* orthorhombic NdSb5O12 [Imm2, No. 44]: ML-r2SCAN heat of formation -1.9 eV/atom
* orthorhombic HfNb2Mo2 [Cmcm, No. 63]: ML-r2SCAN heat of formation 0.0 eV/atom
* orthorhombic Ca15In8Sn12 [Immm, No. 71]: ML-r2SCAN heat of formation -0.6 eV/atom
* orthorhombic Ti2CoB2 [Cmmm, No. 65]: ML-r2SCAN heat of formation -0.8 eV/atom
* triclinic C15H15NO5 [P-1, No. 2]: ML-r2SCAN heat of formation -0.3 eV/atom
* monoclinic V3BrCl2F6 [C2/m, No. 12]: ML-r2SCAN+U+rVV10 heat of formation -2.5 eV/atom
* monoclinic Rb2AuF6 [C2/m, No. 12]: ML-HSE06 heat of formation -1.9 eV/atom
* monoclinic Cr2H18I7N7 [C2/m, No. 12]: ML-r2SCAN+U+rVV10 heat of formation -0.5 eV/atom
* SrCa12 [I4/mmm]: ML-r2SCAN heat of formation 0.0 eV/atom
* triclinic NiMo6Se8 [P1, No. 1]: ML-r2SCAN heat of formation -0.6 eV/atom
* triclinic Mg16Hf15ThO48 [P1, No. 1]: ML-r2SCANh heat of formation -3.5 eV/atom
* orthorhombic MoGaAl [Cmcm, No. 63]: ML-HSE06 heat of formation -0.3 eV/atom